Approximate values: calculated results with some random noise added.

Turning to a-Ti0.33Si0.67/Si interface model 1 with P_Si in plane 5 (site 1, 4 Si in the first shell), the approximate r2SCAN (VASP, unrelaxed, k points: 2) electron Schottky barrier shift Δφ_Bn amounts to -0.96 eV.
The approximate r2SCAN number for the segregation energy relative to bulk germanium of In in place of Ge or Si at the interface of Si0.5Ge0.5 on Ge(001) (1.55×10¹⁴ per cm²) (remark: the alloy is an ordered stand-in) is about 0.04 eV.
For reference, the approximate HSE06 binding energy for neutral pair from neutral constituents (positive if bound) for F on S's site next to Ti on Mo's site in 2H-MoS2 (P63/mmc) is about 1.39 eV.
For Si in the Mo matrix (T = 600 K), approximate r2SCAN gives the lowest site segregation energy ΔE_seg as about -1.7 eV.
The binding energy for E_F = E_v + E_g/2 (positive if bound) for a pair made of B at the Ga position and B at the Ga position (B_Ga–B_Ga) in gallium nitride (GaN), according to approximate HSE06, is 0.2 eV.
At the approximate HSE06 level, the conduction band offset (Ge relative to Si0.25Ge0.75) for the interface of Ge on Si0.25Ge0.75(001) (remark: the alloy is an ordered stand-in) is about 0.17 eV.
As for interstitial F diffusion in Pt, the 3D migration energy barrier E_m with approximate r2SCAN comes out at about 0.5 eV.
Approximate r2SCAN+rVV10 with HSE06 band edges valence band offset (Ca4P2O relative to Sb2Se3) for I4/mmm Ca4P2O(110)/Pnma Sb2Se3(100): about 0.9 eV.
Within approximate HSE06, the binding energy for neutral pair from neutral constituents (positive if bound) for a pair made of Al at the Hf position and Al at the Hf position (Al_Hf–Al_Hf) in hafnium oxide (HfO2) (Pca2_1) (remark: the host may rearrange around Al_Hf–Al_Hf(0)) comes to about 1.6 eV.
System: the Rh Σ19(331) grain boundary co-doped with S in interstitial position 1 and N on the roomy Rh site; functional: approximate r2SCAN (VASP, on a learned potential's structure, cutoff ev: 450, mesh ang: 32, semicore: True); segregation energy per point defect: -0.94 eV.
